Machine-learning estimates, not calculations

1. RuAl(110) on KCl(001) (rock salt structure): surrogate r²SCAN+rVV10 (remark: this method failed a lab check: a work of adhesion's change between two substrates) work of separation 0.43 J/m2
2. tetragonal Zr$_5$Te$_4$(100)/orthorhombic YFeO$_3$(001) interface: surrogate r²SCAN+rVV10 (remark: this method failed a lab check: work of separation) work of separation 1.35 J/m2
3. Fm-3m Al(100) on P63/mmc Ru(10-11): surrogate r²SCAN+rVV10 work of separation 4.79 J/m2
4. hexagonal Cr$_2$AlC(0001)/tetragonal CsAgO(101) interface: surrogate r²SCAN+rVV10 (remark: this method failed a lab check: work of separation) work of separation 0.9 J/m2